Machine-learning estimates, not calculations

compound	functional	remark	work of separation [J/m²]
PbTiO3(100) [P4mm] on SrBi2O4(100) [C2/m]	ML-predicted r2SCAN+rVV10	-	0.65
Mo(110) [Im-3m] on TaNi2(112) [I4/mmm]	ML-predicted r2SCAN+rVV10	-	5.06
AuSn4(001) [Ccce] on LiGa(111) [Fd-3m]	ML-predicted r2SCAN+rVV10	-	1.23
SrSn(111) [Cmcm] on Mg(10-10) [P6_3/mmc]	ML-predicted r2SCAN+rVV10	-	1.02
TiO2(112) [I4_1/amd] on Y2MoO6(100) [C2/c]	ML-predicted r2SCAN+rVV10	-	1.52
R-3m RbErS2(10-14) on R-3m KLuS2(10-14)	ML-predicted r2SCAN+rVV10	-	1.1
LaRu2(111) [Fd-3m] on ZnSb2O6(101) [P4_2/mnm]	ML-predicted r2SCAN+rVV10	this method failed a lab check: work of separation	3.02